Note: every value here is a machine-learned estimate of the named method's result; none was calculated or measured. Some random noise has been added.

For an extra H atom between lattice sites bound to the dopant-decorated vacancy BV in silicon, we find the ML-HSE06 sequential binding energy (energy with which the preformed neutral cluster holds one further neutral interstitial) to be about 3.2 eV.
We consider the Hf-on-La substitution and one Ru atom in place of a host La atom side by side in LaAlO3 (R-3c) (remark: all defects neutral), for which the ML-HSE06 defect-pair binding energy is 1.1 eV.
For Cl occupying one Se site next to the Li_W substitutional defect in bulk 2H-WSe2 (remark: all defects neutral), the defect-defect binding energy at the ML-HSE06 level of theory is 1.91 eV.
The ML-r2SCAN data give the interface segregation energy (referenced to the dopant inside the semiconductor, negative if the best interface site attracts it) for an interstitial Au atom at the interface of Zr2Ag on Ge(001) (remark: an idealized interface) as -3.2 eV.
Evaluating the total binding energy (energy released on assembling the neutral cluster from isolated neutral defects) for the C3GaV cluster in germanium with ML-HSE06 gives about 1.4 eV.
ML-HSE06 puts the incremental interstitial binding energy for a single B interstitial bound to a dopant-vacancy complex of composition Bi4V in germanium (remark: all defects neutral) at 1.3 eV.
Note on the Al3Sc(111)/Al-ended 211 MAX-type Ta2AlC(0001) interface after the addition of 1.1e15 atoms/cm² of B (remark: this method has passed no lab check, and failed one on pairs that react): interfacial work of separation with ML-r2SCAN+rVV10 is 2.71 J/m2.
ML-r2SCAN puts the segregation energy (minimum dopant energy over interface sites minus its energy within the semiconductor) for the W interstitial at the interface of SiGe(001) with an overlayer of Ti2In5 (remark: an idealized interface) at -1.83 eV.
For 3C-SiC containing one As atom in place of a host C atom and the Cr interstitial as nearest neighbours, the neutral-pair binding energy at the ML-HSE06 level of theory is 0.9 eV.
For Co(0001) deposited over 3.8 atoms of Cl per square nanometre on La2SiO5(100) (X1 oxyorthosilicate structure) (remark: this method failed a lab check: a work of adhesion's change between two substrates), the film-substrate work of separation (including relaxation, with the impurity remaining on the surface where it is more stable) at the ML-r2SCAN+rVV10 level of theory is 0.6 J/m².
Note that the ML-r2SCAN segregation energy per atom (most stable interface position minus a position inside the semiconductor) for an interstitial Pt atom at the Si(110) face beneath a layer of Cu (remark: an idealized interface) is -1.4 eV.
Applied to a vacancy decorated with one Bi and two Si on adjacent substitutional sites in germanium, ML-HSE06 gives the overall cluster binding energy (all species neutral, positive when more stable than the fully separated parts) as 1.73 eV.
Going by ML-r2SCAN+rVV10, the relaxed work of separation (impurity left on the energetically preferred surface) for the NiAl(110)/Si-ended 312 MAX-type Ti3SiC2(0001) interface with 1/4 ML of H (remark: this method has passed no lab check, and failed one on pairs that react) should be about 2.16 J/m².
Turning to TiC(110) (rock salt structure) coated with Ba(110), with P at 11.4 atoms per nm² at the boundary (remark: not checked against measurements), the ML-r2SCAN work of separation amounts to 1.7 J/m2.
Note on interstitial Ni at the buried interface of TaGe2 (CrSi2 type)-covered Si(001) (remark: an idealized interface): segregation energy (best interface site versus semiconductor bulk, negative values favour pile-up) with ML-r2SCAN is -1.41 eV.
If ML-r2SCAN is used for Bi(0001) bonded to tungsten carbide-type TaN(10-10) with O at a dose of 8.9e14 cm^-2 in between (remark: not checked against measurements), the resulting relaxed separation work is 0.5 J/m2.
